These notes report only estimates from a machine-learned model of what the named methods would give, not calculations or measurements. Some random noise has been added.

The value we adopt for the surrogate HSE attachment energy (one extra neutral interstitial joining a neutral cluster, positive if bound) of sodium at an interstitial site held at the vacancy-dopant cluster Al3V in diamond cubic silicon is 1.9 eV.
At the surrogate HSE level, the pair binding energy for neutral defects (positive if bound) for Sc on Ge's site next to interstitial Au in zinc-blende SiGe (F-43m, an ordered alloy) is 2.90 eV.
When Al on Ge's site next to interstitial Al in diamond-cubic Ge (Fd-3m) is treated with surrogate HSE, the complex binding energy (energy cost of separating the pair) for neutral defects is 1.6 eV.
Method: surrogate HSE; property: total complex binding energy (summed formation energies of the neutral constituents minus that of the neutral cluster); structure: a complex of one vacancy and three Al and one Ga on adjoining lattice sites in diamond cubic Si (Fd-3m); value: 4.7 eV.
For the binding energy Eb (neutral defects, positive means attraction) of a vacancy of Ge next to Co on Si's site in zinc-blende SiGe (F-43m, an ordered alloy), surrogate HSE yields 1.82 eV.
Entry for Si-I containing a single silver interstitial attached to the Se4V cluster: surrogate HSE attachment energy (one extra neutral interstitial joining a neutral cluster, positive if bound) = 1.73 eV.
Our surrogate HSE estimate of the binding energy for neutral defects (positive if bound) for the Sn-Cl pair (Sn_Si–Cl_i) in diamond cubic Si (Fd-3m, No. 227) is about -0.8 eV.
At the surrogate HSE level, the complex binding energy (neutral defects, positive = bound) for the (Na(i) + Si(Ge)) complex in Ge is 0.4 eV.
[surrogate HSE] The overall cluster binding energy (all species neutral, positive when more stable than the fully separated parts) for a vacancy decorated with one As and two Te on adjacent substitutional sites in diamond cubic Si is 7.4 eV.
The surrogate HSE number for the overall cluster binding energy (all species neutral, positive when more stable than the fully separated parts) of a vacancy with one P and three Sb on neighbouring lattice sites in α-Ge is about 5.86 eV.
The binding energy (positive if they attract) (between neutral defects) for interstitial C complexed with Na at the Si position in zinc-blende Si0.5Ge0.5 (modeled as an ordered alloy), according to surrogate HSE, is 2.72 eV.
